ML estimates for known or invented materials (not first-principles results).

With ML-r2SCAN, we obtain for hexagonal Mn2Ag3As4Au9 (space group #189) a ρ·λ of 24.7 ×10⁻¹⁶ Ω m².
Calculations on orthorhombic Ca2Cd6Ni (space group #70) with ML-r2SCAN yield a ρ·λ of 16.5 ×10⁻¹⁶ Ω m².
Calculations on monoclinic Ca16B12F (space group #8) with ML-r2SCAN yield a ρ·λ of 49.8 ×10⁻¹⁶ Ω m².
Calculations on BaSn3Sb (space group P-1) with ML-r2SCAN+rVV10 yield a ρ·λ of 27.8 ×10⁻¹⁶ Ω m².
With ML-r2SCAN+rVV10, we obtain for tetragonal Ba3Zn2Bi2Pd2 (space group #119) a ρ·λ of 42.9 ×10⁻¹⁶ Ω m².
With ML-r2SCAN, we obtain for monoclinic Ca4AgIn (space group #11) a ρ·λ of 31.9 ×10⁻¹⁶ Ω m².
With ML-r2SCAN, we obtain for tetragonal Ba2Si2Sb2PdPt10 (space group #139) a ρ·λ of 23.7 ×10⁻¹⁶ Ω m².
Calculations on monoclinic Ag3Pd4 (space group #12) with ML-r2SCAN yield a ρ·λ of 12.2 ×10⁻¹⁶ Ω m².
With ML-r2SCAN, we obtain for tetragonal YMgRuPd2 (space group #119) a ρ·λ of 16.9 ×10⁻¹⁶ Ω m².
Calculations on tetragonal ZrCo15Ga4 (space group #123) with ML-r2SCAN yield a ρ·λ of 16.8 ×10⁻¹⁶ Ω m².
With ML-r2SCAN, we obtain for tetragonal Sn2RhAu (space group #123) a ρ·λ of 11.7 ×10⁻¹⁶ Ω m².
With ML-r2SCAN, we obtain for tetragonal YAl4 (space group #139) a ρ·λ of 11.5 ×10⁻¹⁶ Ω m².